Estimated by a model fitted to DFT

zinc-blende InP in F-43m, Ga on In's site next to Re on In's site by ML-estimated HSE => pair binding energy (isolated defects minus complex) for Ga_In× + Re_In•• ⇌ (Ga_In-Re_In)•• -0.02 eV
4H-CSi, complex formed by Se on the Si site and vanadium on the C site by ML-HSE => pair binding energy (isolated defects minus complex) for Se_Si•• + vanadium_C• ⇌ (Se_Si-vanadium_C)••• -0.07 eV
GaInO4Zn in P2/m, #10, I–Zr defect pair (I_O–Zr_Zn), an ordered alloy by surrogate HSE => pair binding energy (isolated defects minus complex) for Fermi level in the middle of the gap -0.74 eV
diamond-cubic Ge in Fd-3m, Ag on Ge's site next to Zn on Ge's site by surrogate HSE (remark: shallow levels aren't counted) => transition level ε(0/-) measured from the VBM 0.09 eV
α-Al2O3, C–Sc defect pair (C_O–Sc_Al) by estimated HSE (remark: shallow levels aren't counted) => transition level ε(0/-) measured from the VBM 3.77 eV
m-HfO2, B–Ta defect pair (B_Hf–Ta_Hf) by ML-HSE (remark: shallow levels aren't counted) => transition level ε(2-/3-) measured from the VBM 5.41 eV
ZrO2 in P21/c, Si migration by the vacancy mechanism, monoclinic, on O's site, paired with a vacancy of O, charge 0 by surrogate r²SCAN => migration barrier 2.57 eV
cubic diamond (C), Si–F defect pair (Si_C–F_i) by ML-estimated HSE (remark: shallow levels aren't counted) => transition level ε(0/-) measured from the VBM 0.77 eV
rhombohedral perovskite AlLaO3, Ge–Cr defect pair (Ge_Al–Cr_i) by estimated HSE (remark: shallow levels aren't counted) => transition level ε(-/2-) measured from the VBM 5.28 eV
rutile O2Ti, F–P defect pair (F_O–P_O) by estimated HSE => pair binding energy (isolated defects minus complex) for F_O× + P_O′ ⇌ (F_O-P_O)′ 0.07 eV
diamond cubic Si in Fd-3m, Ag on Si's site next to Sb on Si's site by ML-estimated HSE (remark: shallow levels aren't counted) => transition level ε(0/-) measured down from the CBM 0.35 eV
β-Ga2O3, As–P defect pair (As_Ga–P_Ga) by surrogate HSE => pair binding energy (isolated defects minus complex) for As_Ga× + P_Ga•• ⇌ (As_Ga-P_Ga)•• 0.43 eV
2H-MoS2 in P63/mmc, Hf on Mo's site next to interstitial Cr by estimated HSE => pair binding energy (isolated defects minus complex) for neutral pair from neutral constituents 3.35 eV
HfO4Si in I4_1/amd, #141, C–Si defect pair (C_O–Si_Hf) by surrogate HSE => pair binding energy (isolated defects minus complex) for C_O′′ + Si_Hf′′ ⇌ (C_O-Si_Hf)′′′′ -0.61 eV
HfO4Zr in Pc, #7, Cu–In defect pair (Cu_Hf–In_Hf), an ordered alloy by ML-estimated HSE (remark: shallow levels aren't counted) => transition level ε(-/2-) measured from the VBM 1.34 eV
rock-salt NZr, v_N-mediated B_N diffusion by surrogate r²SCAN => migration barrier 4.2 eV
cubic Y2O3 in Ia-3, Fe on Y's site next to Ge on Y's site by ML-HSE => pair binding energy (isolated defects minus complex) for neutral pair from neutral constituents 1.76 eV
antiferrodistortive O3SrTi, vacancy–Li defect pair (v_O–Li_i) by ML-HSE => pair binding energy (isolated defects minus complex) for v_O•• + Li_i• ⇌ (v_O-Li_i)••• -0.04 eV
ZnTe in F-43m, Hf on Zn's site next to Sr on Zn's site by surrogate HSE => pair binding energy (isolated defects minus complex) for Hf_Zn•• + Sr_Zn× ⇌ (Hf_Zn-Sr_Zn)•• 0.08 eV
bixbyite O3Sc2, In–Be defect pair (In_Sc–Be_i) by surrogate HSE (remark: shallow levels aren't counted) => transition level ε(0/2-) measured down from the CBM 0.29 eV
orthorhombic N2OSi2, v_N-mediated C_N diffusion, charge state -2 by ML-estimated HSE => migration barrier 4.6 eV
α-quartz SiO2 in P3221, Nb on Si's site next to a vacancy of O by estimated HSE => pair binding energy (isolated defects minus complex) for neutral pair from neutral constituents 1.08 eV
argutite (GeO2), Mg–Nb defect pair (Mg_Ge–Nb_Ge) by ML-HSE => pair binding energy (isolated defects minus complex) for Mg_Ge× + Nb_Ge• ⇌ (Mg_Ge-Nb_Ge)• 0.5 eV
GaSb, v_Ga-mediated B_Ga diffusion, charge state -1 by ML-estimated HSE => migration barrier 2.16 eV
OZn, C–Cu defect pair (C_Zn–Cu_Zn) by ML-HSE => pair binding energy (isolated defects minus complex) for neutral pair from neutral constituents 0.8 eV
α-CaF2, Ga–Zn defect pair (Ga_Ca–Zn_Ca) by surrogate HSE => pair binding energy (isolated defects minus complex) for Ga_Ca′ + Zn_Ca′′ ⇌ (Ga_Ca-Zn_Ca)′′′ 0.11 eV
wurtzite GaN in P63mc, Si on N's site next to Zn on Ga's site by ML-HSE (remark: shallow levels aren't counted) => transition level ε(-/2-) measured from the VBM 2.43 eV
bixbyite In2O3, Sn_i diffusion, charge state +2 by estimated HSE => migration barrier 1.36 eV
rutile O2Sn in P4_2/mnm, #136, Mg–Si defect pair (Mg_Sn–Si_O) by estimated HSE => pair binding energy (isolated defects minus complex) for neutral pair from neutral constituents 5.13 eV
hexagonal La2O3, v_La-mediated Ni_La diffusion, charge state +4 by estimated r²SCAN => migration barrier 2.23 eV
AlN, S–Te defect pair (S_N–Te_N) by estimated HSE (remark: shallow levels aren't counted) => transition level ε(2+/+) measured from the VBM 4.73 eV
ZnSe in F-43m, W migration by the interstitial mechanism, zinc-blende, charge +4 by surrogate r²SCAN => migration barrier 1.56 eV